Estimates from a network trained on simulations for known or invented materials

With ML-r²SCAN+rVV10, we obtain for the TaN(11-20) [P-6m2]/rhombohedral Bi2Te2Se(0001) interface (remark: this method failed a lab check) a work per unit area to separate the interface into two free surfaces of 1.47 J m-2.
With ML-r²SCAN+rVV10, we obtain for I-42d ZnGeAs2(101) on Cmce BaSiN2(010) (remark: this method failed a lab check) a work per unit area to separate the interface into two free surfaces of 0.53 J m-2.
With ML-r²SCAN+rVV10, we obtain for the triclinic Ca2V2O7(101)/cubic InSb(100) interface (remark: this method failed a lab check) a work per unit area to separate the interface into two free surfaces of 0.46 J m-2.
Calculations on the rhombohedral LaAlO3(11-20)/cubic Cs2TeCl6(110) interface with ML-r²SCAN+rVV10 (remark: this method failed a lab check) yield a work per unit area to separate the interface into two free surfaces of 0.50 J m-2.
Calculations on the rock-salt TbAs(100)/orthorhombic SrBi2Ta2O9(100) interface with ML-r²SCAN+rVV10 (remark: this method failed a lab check) yield a work per unit area to separate the interface into two free surfaces of 1.47 J m-2.
Calculations on the monoclinic HfS3(001)/α-Pt2Si(101) interface with ML-r²SCAN+rVV10 (remark: this method failed a lab check) yield a work per unit area to separate the interface into two free surfaces of 0.80 J m-2.
With ML-r²SCAN+rVV10, we obtain for F-43m AlP(110) on R-3c Al2O3(0001) (remark: this method failed a lab check) a work per unit area to separate the interface into two free surfaces of 1.05 J m-2.
With ML-r²SCAN+rVV10, we obtain for the tetragonal TaAs(101)/tetragonal ZrH2(101) interface, coincidence cell 4 (remark: this method failed a lab check) a work per unit area to separate the interface into two free surfaces of 2.44 J m-2.
Calculations on the trigonal PtS2(0001)/β-Mo2N(100) interface with ML-r²SCAN+rVV10 (remark: this method failed a lab check) yield a work per unit area to separate the interface into two free surfaces of 1.75 J m-2.
Calculations on the tetragonal TiAl3(001)/tetragonal CuInSe2(101) interface, coincidence cell 2 with ML-r²SCAN+rVV10 (remark: this method failed a lab check) yield a work per unit area to separate the interface into two free surfaces of 1.94 J m-2.
With ML-r²SCAN+rVV10, we obtain for the orthorhombic CaSO4(001)/tetragonal Ba2OTe(001) interface, coincidence cell 2 (remark: this method failed a lab check) a work per unit area to separate the interface into two free surfaces of 0.34 J m-2.
Calculations on the tetragonal W2B(211)/tetragonal Cu2ZnGeSe4(001) interface with ML-r²SCAN+rVV10 (remark: this method failed a lab check) yield a work per unit area to separate the interface into two free surfaces of 1.94 J m-2.